- a-GeO$_{2}$–ZrO$_{2}$–Ga$_{2}$O$_{3}$ (86.6 mol% GeO$_{2}$, 10.3 mol% ZrO$_{2}$, 3.1 mol% Ga$_{2}$O$_{3}$): ML-r2SCAN+rVV10 (remark: a learned potential made the glass) Young's modulus 49.9 GPa
- Ba6Ni4As2PdPt in P23: ML-r2SCAN+rVV10 predicted band gap 0.00 eV